LaCr₃(GaO₃)₄ (R32)
functional: ML-r2SCAN+U
universal anisotropy index: 0.14

tetragonal AgInS₂(101)/orthorhombic Ba₂ZnBi₂(110) junction
functional: ML-r2SCAN+rVV10 with HSE06 band edges
conduction offset (film less substrate): -0.4 eV

CuPr₂OsO₆ (P2₁/c)
functional: ML-r2SCAN
vibrational free energy (100 K): 54 meV/atom

CaBr₂F₈ (P1̄)
functional: ML-r2SCAN+rVV10 shifted to the HSE06 gap
birefringence at long wavelengths: 0.3

RbLi₂ErBr₄Cl₂ (P1̄)
functional: ML-r2SCAN+rVV10 shifted to the HSE06 gap
efficiency of an ideal solar cell 0.5 μm thick by direct absorption: 0 %

NaAcNH (P4/nmm)
functional: ML-r2SCAN
hole mass (in the ab plane): 0.9 m_e

ZnAlTi(PO₄)₃ (P2₁/c)
functional: ML-r2SCAN+U shifted to the HSE06 gap
efficiency of an ideal solar cell 0.5 μm thick by direct absorption: 0 %

I-42m Zr3GeO8(001) on Fm-3m KI(100)
functional: ML-r2SCAN+rVV10
interface dipole: 0.9 eV

Na2UAu3CO9 (P21/m)
functional: ML-r2SCAN shifted to the HSE06 gap
birefringence at 589 nm: 0.5

C₁₈H₁₄FN₃O₂S₂ (P1̄)
functional: ML-r2SCAN+rVV10
distance to the next conduction band: 0.1 eV

Hf₂WCo₃ (R3̄m)
functional: ML-r2SCAN
largest spin moment within a sphere: 1.4 μB

Bi₂AsTe (R3̄m)
functional: ML-r2SCAN+rVV10
cohesive energy: 2.7 eV/atom